ML estimates for possibly hypothetical materials (not simulated directly):

KTaOBr4 (space group C2); ML-r2SCAN+rVV10; cohesive energy: 4.32 eV/atom
Tl3La2YSe6 (space group C2/m); ML-r2SCAN+rVV10; density: 6.56 g/cm³
OsK2Br4I2 (space group C2/m); ML-r2SCAN+rVV10; hole mass (along c): 1.19 m_e
YLiOTe (space group P-4m2); ML-r²SCAN; Debye temperature: 318 K
BiAgCa2O4 (space group Fmm2), F-for-O substitution; ML-r2SCAN with HSE06 band edges (remark: further charges may be stable); transition level below conduction band (+1/0): 0.19 eV
Zr3PTc (space group Cmcm); ML-r²SCAN; absorption of a small sphere in water (700 to 1350 nm): 4.29 μm²/μm³
Hf2O7W (space group Pmn21); ML-r2SCAN+rVV10 and r2SCAN; largest shear thickness coupling k2: 2.2 %
VSr3N3 (space group Cmcm), at 300 kelvin; ML-r²SCAN; lattice thermal conductivity in 100 nm grains: 2.66 W/(m K)